# Surrogate-model predictions for known or invented materials (not simulated directly)

Task: estimate the ML model of the study of adsorption in HSE06 (starting from r²SCAN+D4's structures) result for the (011) surface of Ir3Pd2Ru2Pt3 in Cccm.
Answer: energy of adsorption of CO from the Heyd–Scuseria–Ernzerhof (HSE06) functional -2.34 eV

Q: What does an ML model of the study of adsorption in HSE06 (starting from r²SCAN's structures) give for the (01-1) surface of Y2Se5O13 in P-1?
A: The energy of adsorption of OH from the Heyd–Scuseria–Ernzerhof (HSE06) functional is 1.93 eV.

Q: What does ML-RPBE give for the (101) surface of ErIr2Si in No. 62?
A: The ΔE_OOH* (RPBE) is 2.03 eV.

Task: estimate the ML model of the study of adsorption in HSE06 (starting from r²SCAN's structures) result for the (010) surface of Ca2Au3Ga5 in No. 72.
Answer: energy of adsorption of CO from the Heyd–Scuseria–Ernzerhof (HSE06) functional -0.42 eV

Q: What does an ML model of the study of adsorption in HSE06 (starting from r²SCAN's structures) give for the (10-1) surface of Dy5ScBr6 in No. 12?
A: The DFT-HSE06 adsorption energy of atomic hydrogen is -0.53 eV.

Task: estimate the ML model of the study of adsorption in HSE06+D4 (starting from r²SCAN's structures) result for the (101) surface of ZrOsGe in No. 62.
Answer: E_ads(H) from HSE06+D4 -1.34 eV

Q: What does ML-RPBE give for the (101) surface of ordered Hf2.5Zr1.5SnC2 in No. 142?
A: The N adsorption energy (RPBE) is -2.25 eV.

Q: What does an ML model of the study of adsorption in HSE06 (starting from r²SCAN's structures) give for the (010) surface of V5TaHf3 in No. 12?
A: The DFT-HSE06 adsorption energy of atomic oxygen is -3.28 eV.

Q: What does ML-r²SCAN give for the (001) surface of Ni3Ir8 in No. 12?
A: The CO adsorption energy (r2SCAN) is -2.09 eV.

Q: What does an ML model of the study of adsorption in HSE06+D4 (starting from r²SCAN's structures) give for the (0001) surface of SnTa12Ge3C6Pd6 in P-62m?
A: The E_ads(O) from HSE06+D4 is 1.37 eV.

Q: What does ML-RPBE give for the (101) surface of ordered In0.5Ga0.5AgP2Se6 in No. 11?
A: The N adsorption energy (RPBE) is 1.81 eV.

Q: What does ML-RPBE give for the (11-21) surface of TiTaNb2 in No. 156?
A: The S adsorption energy (RPBE) is -3.31 eV.

Q: What does ML-r²SCAN give for the (102) surface of Y7Ni16 in No. 121?
A: The r²SCAN adsorption energy of F is -2.86 eV.

Q: What does ML-RPBE give for the (010) surface of Ti5Zn in Cmmm?
A: The C adsorption energy (RPBE) is -0.39 eV.

Task: estimate the ML model of the study of adsorption in HSE06 (starting from r²SCAN's structures) result for the (100) surface of KAc3O4 in No. 221.
Answer: DFT-HSE06 adsorption energy of atomic sulfur -2.41 eV

Task: estimate the ML-RPBE result for the (100) surface of BiAgO in No. 198.
Answer: H adsorption energy (RPBE) -0.07 eV

Q: What does ML-RPBE give for the (010) surface of ReZn5Ga in No. 71?
A: The Cl adsorption energy (RPBE) is -1.04 eV.

Q: What does ML-RPBE give for the (001) surface of Pd3Sc2S6 in No. 12?
A: The N adsorption energy (RPBE) is 1.51 eV.

Q: What does an ML model of the study of adsorption in HSE06 (starting from r²SCAN's structures) give for the (110) surface of LaAuGa5 in No. 123?
A: The DFT-HSE06 adsorption energy of atomic hydrogen is -0.02 eV.

Q: What does ML-RPBE give for the (010) surface of CaIn4Pb5 in Cmmm?
A: The ΔE_CO* (RPBE) is -0.11 eV.

Task: estimate the ML-r²SCAN result for the (010) surface of Ga6Au in No. 62.
Answer: NH3 adsorption energy (r2SCAN) -0.63 eV

Q: What does ML-r²SCAN give for the (111) surface of CoRhPd2As2 in No. 115?
A: The NH3 adsorption energy (r2SCAN) is -1.03 eV.

Q: What does an ML model of the study of adsorption in HSE06+D4 (starting from r²SCAN's structures) give for the (101) surface of SnZn3InS5 in No. 20?
A: The E_ads(H) from HSE06+D4 is -0.28 eV.

Task: estimate the ML-RPBE result for the (210) surface of MgGaZn in Pnma.
Answer: N adsorption energy (RPBE) 0.17 eV